Values estimated by a neural network:

ML-r2SCAN meta-GGA predicts that the orthorhombic Mg$_{2}$Mn$_{5}$C$_{2}$N$_{5}$(107) surface (Immm) has a surface energy σ of 1.05 J m-2.